Estimates, from a fitted model

For each compound: ML-estimated Debye temperature [K]; ML-estimated thermal conductivity [W/m·K]
YSGe3: 300 12.0
Zr₂KSb₂: 210 5.8
Hg₃Sb₁.₉₈Te₀.₀₂: 110 4.25
Be₂Ca₃Cl₁₀: 240 1.60
Pb₀.₆Sn₀.₆Se₀.₄Te₀.₄: 160 0.58
Sr3Co4Pb13: 150 9.0
Ti₀.₉₄Mn₀.₀₆: 360 13.2
LaSr0.4Ba0.6NiO4: 370 3.36
Ni₀.₈₅Pd₀.₁₅Fe₀.₉O: 370 11.9
BaGe₁₂Pd₄: 240 9.5
Ir₂Er₂Pr₂Cs₂O₁₁: 310 1.75
K₂Si₈S₁₇: 270 1.68
Sr0.97Pd0.03Ru2P2 (I4/mmm): 330 21.0
Fe₀.₈₉Co₀.₁₁Sb₂S₄: 240 1.36
CrLiBr₄: 180 1.08
H7CSeBr3O4: 190 0.89